Estimated by a model fitted to DFT

* α-quartz silica [P3221], Be_Si-Al_Si complex: ML-hybrid DFT (HSE06) binding energy Eb (neutral pair from neutral constituents, energy cost of separating the pair) 1.42 eV
* alpha-Al2O3 [R-3c], Li on Al's site next to N on O's site: estimated hybrid DFT (HSE06) (remark: shallow levels aren't counted) trap level Et − Ev (3+/2+) 1.08 eV
* polar orthorhombic hafnium oxide [Pca21], Cu_Hf-Ca_Hf complex: estimated hybrid DFT (HSE06) binding energy Eb ((Ca_Hf–Cu_Hf)^{-} formed from Ca_Hf^{0} + Cu_Hf^{-}, energy cost of separating the pair) 1.33 eV
* tetragonal zirconia, W_i diffusion, q = +6: surrogate hybrid DFT (HSE06) migration barrier 3.13 eV
* 4H-silicon carbide [P63mc], Be_i-Sc_Si complex: ML-hybrid DFT (HSE06) binding energy Eb ((Sc_Si–Be_i)^{+} formed from Sc_Si^{-} + Be_i^{2+}, energy cost of separating the pair) 1.96 eV
* wurtzite gallium nitride, C_i-V_Ga complex: estimated hybrid DFT (HSE06) binding energy Eb ((V_Ga–C_i)^{2+} formed from V_Ga^{0} + C_i^{2+}, energy cost of separating the pair) 4.35 eV
* diamond cubic silicon, Te_Si-O_Si complex: ML-predicted hybrid DFT (HSE06) (remark: shallow levels aren't counted) trap level Et − Ev (2+/+) 0.34 eV